the Lu$_{2}$CoGe$_{3}$ (21$\bar{3}$0) surface [P6$_{3}$/mmc] was studied in ML-r2SCAN, where its surface energy equals 1.3 J/m2.
Within ML-r2SCAN+rVV10, CsTmZnTe$_{3}$ [Cmcm] is found to have a shear modulus G of 15 GPa.
Within ML-r2SCAN, Sr4Zr2TiPdO12 [P1] is found to have a m$_{h}$ of 3 m_e.
Ga$_{3}$Si [P$\bar{4}$m2] was studied in ML-HSE06, where its formation energy per atom equals 0.1 eV per atom.
Within ML-r2SCAN with HSE06 band edges, the Ti$_{2}$N/3C-SiC(001) metal-semiconductor junction (remark: this method failed a lab check) is found to have a Schottky barrier height for electrons of 0.4 eV.
Within ML-r2SCAN+rVV10, C11H5F4NO [P-1] is found to have a formation energy per atom of -0.4 eV per atom.
HoSe [Fm$\bar{3}$m] was studied in ML-r2SCAN+rVV10 (remark: without LO-TO splitting), where its maximum zone-center phonon frequency (no LO-TO splitting) equals 186 cm⁻¹.
NbCrN on AlSb(110) was studied in ML-r2SCAN, where its interfacial energy equals 0.4 J/m2.
amorphous Se68Ge32 oxide was studied in ML-r2SCAN+rVV10 (remark: a learned potential made the glass), where its E$_{form}$ equals -1.3 eV per atom.
Within ML-r2SCAN, LuCuS2 [P3m1] is found to have an electronic dielectric constant of 7.7.
amorphous Al oxynitride with 27% N was studied in ML-r2SCAN (remark: a learned potential made the glass), where its E$_{form}$ equals -2.5 eV per atom.
amorphous Se73Y27 oxide was studied in ML-r2SCAN (remark: a learned potential made the glass), where its E$_{form}$ equals -2.0 eV per atom.